A fitted model's guesses for materials that may not exist:

BiSc₆Sb₄ in Cmcm by ML-DFT-r2SCAN -> Ranganathan–Ostoja-Starzewski anisotropy index 0.50